In place of calculations or measurements, all entries below give a machine-learned model's estimate of what the named method would yield. Some random noise has been added.

The predicted trap binding energy (last interstitial only, all species neutral, positive if trapped) for interstitial chlorine bound to a vacancy with four Be on neighbouring lattice sites in Si, using ML-HSE06, is 6.2 eV.
The ML-HSE06 data give the Eb for neutral pair from neutral constituents (isolated defects minus complex) for a defect pair of a chlorine substitutional and a calcium substitutional in diamond-cubic Ge (No. 227) as 3.31 eV.
Turning to the dopant-decorated vacancy In4V in diamond-cubic germanium (Fd-3m) after capturing one platinum atom in an interstitial position, the ML-HSE06 trap binding energy (last interstitial only, all species neutral, positive if trapped) amounts to about 1.68 eV.
Applied to the defect in diamond-cubic Ge made by adding platinum at an interstitial site to a complex of one vacancy and two Be on adjoining lattice sites, ML-HSE06 gives the trapping energy (energy released when the neutral cluster binds one more neutral interstitial) as 4.0 eV.
The table lists the ML-HSE06 complex binding energy (> 0 is attractive) for neutral pair from neutral constituents for Ru_Ge-Re_Ge in diamond-cubic Ge (Fd-3m) as 0.9 eV.
At the ML-HSE06 level, the pairing energy for neutral defects (energy released on pairing) for an interstitial Zr atom adjacent to an interstitial Ag atom (Zrᵢ–Agᵢ) in Ge is about 0.9 eV.
The value we adopt for the ML-HSE06 Eb (neutral pair from neutral constituents, energy cost of separating the pair) of N_i-Ru_Si in zinc-blende Si0.5Ge0.5 (modeled as an ordered alloy) is 0.8 eV.
[ML-HSE06] The binding energy for neutral pair from neutral constituents (> 0 is attractive) for a complex of an interstitial W atom and an interstitial Au atom in diamond-cubic Ge is 1.0 eV.
What does ML-HSE06 give for the E<sub>bind</sub> (> 0 is attractive) for neutral defects of a defect pair of a manganese interstitial and zirconium at the silicon position in zincblende GeSi (compositionally ordered alloy)? 1.1 eV.
The complex binding energy (energy cost of separating the pair) for neutral pair from neutral constituents that ML-HSE06 assigns to Cr on Ge's site next to interstitial Cu in diamond-cubic Ge (Fd-3m) is 1.8 eV.
